Estimated by a model fitted to DFT

[ML-estimated r²SCAN+rVV10] P6/mmm YCu5(10-10) on Fm-3m NiSi2(111): ideal work of separation = 2.72 J m⁻²
[ML-estimated r²SCAN+rVV10] R-3m KErS2(0001) on I4/mmm SnF4(001): ideal work of separation = 0.34 J m⁻²
[ML-estimated r²SCAN+rVV10] tetragonal LaCuOS(001)/rhombohedral CuAlO2(01-12) stack: ideal work of separation = 0.85 J m⁻²
[ML-estimated r²SCAN+rVV10] bcc Ta(100)/orthorhombic Ag2GeO3(001) stack (remark: this method failed a lab check: work of separation): ideal work of separation = 3.4 J m⁻²
[ML-estimated r²SCAN+rVV10] CuZn(110) on YVO4(100) (zircon structure) (remark: this method failed a lab check: a work of adhesion's change between two substrates): ideal work of separation = 0.57 J m⁻²
[ML-estimated r²SCAN+rVV10] Hf(0001) on Pd-terminated PdCoO2(0001) (remark: this method has passed no lab check, and failed one on pairs that react): ideal work of separation = 6.06 J m⁻²
[ML-estimated r²SCAN+rVV10] hexagonal Be(10-10)/orthorhombic LaAsTe(101) stack (remark: this method failed a lab check: work of separation): ideal work of separation = 0.96 J m⁻²
[ML-estimated r²SCAN+rVV10] tetragonal Fe2B(211)/hcp Er(10-10) stack: ideal work of separation = 3.65 J m⁻²